# Predictions of a model fitted to DFT

compound & theory & remark & result \\
\hline
amorphous Ti64Si27Mg9 oxide & ML-HSE06 & a learned potential made the glass & predicted electronic band gap taking tail states into account 4.1 eV \\
glassy Se0.5Si0.26Ge0.24 & ML-r2SCAN+D3 & a learned potential made the glass & predicted electronic band gap ignoring tail states 1.7 eV \\
glassy Te0.38Se0.37Ge0.21In0.04 & ML-r2SCAN+D3 & a learned potential made the glass & predicted electronic band gap ignoring tail states 1.2 eV \\
glassy Si0.49La0.24Al0.21Sr0.06Ox & ML-HSE06 & a learned potential made the glass & predicted electronic band gap taking tail states into account 5.7 eV \\
amorphous As34Ge16Te44Se6 & ML-HSE06 & a learned potential made the glass & predicted electronic band gap ignoring tail states 1.4 eV \\
glassy Si0.59Al0.23Y0.18Ox & ML-r2SCAN & a learned potential made the glass & predicted electronic band gap taking tail states into account 4.7 eV \\
glassy tellurium scandium yttrium oxynitride (Te0.64Sc0.28Y0.08O1.463N0.238) & ML-r2SCAN & a learned potential made the glass & predicted electronic band gap taking tail states into account 2.4 eV \\
glassy Al0.79Mg0.21Ox & ML-r2SCAN & a learned potential made the glass & predicted electronic band gap taking tail states into account 3.9 eV \\